Surrogate-model predictions

Q: What does ML-estimated r²SCAN+rVV10 give for the bcc Ta(111)/Heusler Co2MnGe(110) interface?
A: The ideal work of separation (W_sep) is 4.41 J/m2.

Task: estimate the ML-estimated r²SCAN+rVV10 result for the bcc Na(100)/orthorhombic Rh2S3(010) interface (remark: this method failed a lab check: work of separation).
Answer: ideal work of separation (W_sep) 1.62 J/m2

Q: What does ML-estimated r²SCAN+rVV10 give for the monoclinic TiO(20-1)/β′-TaRu(110) interface?
A: The ideal work of separation (W_sep) is 3.21 J/m2.

Task: estimate the ML-estimated r²SCAN+rVV10 result for I41/amd MoB(001) on P21/c NdS2(100) (remark: this method failed a lab check: work of separation).
Answer: ideal work of separation (W_sep) 1.46 J/m2

Task: estimate the ML-estimated r²SCAN+rVV10 result for the ε-GaSe(0001)/cubic AgCl(100) interface.
Answer: ideal work of separation (W_sep) 0.35 J/m2

Q: What does ML-estimated r²SCAN+rVV10 give for the η′-Cu6Sn5(100)/D022 NbGa3(101) interface?
A: The ideal work of separation (W_sep) is 2.37 J/m2.

Q: What does ML-estimated r²SCAN+rVV10 give for the fcc Al(111)/monoclinic Nb2Se3(10-1) interface?
A: The ideal work of separation (W_sep) is 0.68 J/m2.

Q: What does ML-estimated r²SCAN+rVV10 give for the fcc Ag(100)/trirutile MgTa2O6(100) interface (remark: this method failed a lab check: work of separation)?
A: The ideal work of separation (W_sep) is 0.59 J/m2.

Task: estimate the ML-estimated r²SCAN+rVV10 result for the zircon-type ZrSiO4(110)/tetragonal LuPO4(110) interface.
Answer: ideal work of separation (W_sep) 1.26 J/m2

Q: What does ML-estimated r²SCAN+rVV10 give for the cubic GaSb(110)/perovskite SrBiO3(10-1) interface?
A: The ideal work of separation (W_sep) is 1.81 J/m2.

Q: What does ML-estimated r²SCAN+rVV10 give for the body-centered tetragonal In(001)/rhombohedral Ca2PI(0001) interface (remark: this method failed a lab check: work of separation)?
A: The ideal work of separation (W_sep) is 0.21 J/m2.

Task: estimate the ML-estimated r²SCAN+rVV10 result for the orthorhombic Y3Ge5(011)/fcc Al(100) interface.
Answer: ideal work of separation (W_sep) 1.8 J/m2

Q: What does ML-estimated r²SCAN+rVV10 give for the rhombohedral CdCN2(01-12)/wurtzite-derived Zn2PN3(100) interface?
A: The ideal work of separation (W_sep) is 0.84 J/m2.

Q: What does ML-estimated r²SCAN+rVV10 give for Pnma NaMgF3(001) on F-43m SiC(110)?
A: The ideal work of separation (W_sep) is 2.17 J/m2.

Task: estimate the ML-estimated r²SCAN+rVV10 result for the bcc K(100)/CsCl-type NdZn(110) interface.
Answer: ideal work of separation (W_sep) 0.65 J/m2

Q: What does ML-estimated r²SCAN+rVV10 give for the orthorhombic ScSi(111)/cubic MgPd(111) interface?
A: The ideal work of separation (W_sep) is 2.55 J/m2.